| crystal | theory | remark | ideal work of separation (W_sep) [J/m²] |
|---|---|---|---|
| orthorhombic PtF4(010)/cubic CaTe(100) junction | ML-r2SCAN+rVV10 | this method failed a lab check | 2.1 |
| cubic PbTe(100)/trigonal Si3N4(10-10) junction | ML-r2SCAN+rVV10 | this method failed a lab check | 1.2 |
| cubic Tl2PtCl6(100)/cubic Si(100) junction | ML-r2SCAN+rVV10 | this method failed a lab check | 0.7 |
| rutile RuO2(110)/tetragonal PtS(101) junction | ML-r2SCAN+rVV10 | this method failed a lab check | 1.1 |
| monoclinic Ba3P14(010)/fcc Cu(100) junction | ML-r2SCAN+rVV10 | this method failed a lab check | 1.4 |
| Pbam Ru5Si3(110) on Fm-3m Co2FeAl(110) | ML-r2SCAN+rVV10 | this method failed a lab check | 4.8 |
| hexagonal SrP(10-10)/cubic CdS(100) junction | ML-r2SCAN+rVV10 | this method failed a lab check | 1.5 |
| orthorhombic Cu3Sn(021)/orthorhombic PtGe2(110) junction | ML-r2SCAN+rVV10 | this method failed a lab check | 1.7 |
| F-43m BP(100) on P21 HfZrO4(001) [ferroelectric hafnia (100)] | ML-r2SCAN+rVV10 | this method failed a lab check | 2.4 |
| cubic GaAs(110)/cubic GaN(110) junction | ML-r2SCAN+rVV10 | this method failed a lab check | 1.3 |
| I4/mmm CaO2(001) on I4/mcm Ta2Ni(101) | ML-r2SCAN+rVV10 | this method failed a lab check | 6.8 |
| P4bm Ba2TiSi2O8(100) on Cmc21 Rb2S3(010) | ML-r2SCAN+rVV10 | this method failed a lab check | 0.6 |
| hexagonal LaCu2(10-10)/tetragonal AgYTe2(100) junction, lattice match 4 | ML-r2SCAN+rVV10 | this method failed a lab check | 1.6 |
| hexagonal NbN(10-10)/M'-GdTaO4(001) junction | ML-r2SCAN+rVV10 | this method failed a lab check | 1.3 |
| Pnma Nb2C(011) on Pm-3m BaSnO3(100) | ML-r2SCAN+rVV10 | this method failed a lab check | 3.4 |
| P63/mmc Zr(10-11) on I-4 InPS4(100) | ML-r2SCAN+rVV10 | this method failed a lab check | 3.3 |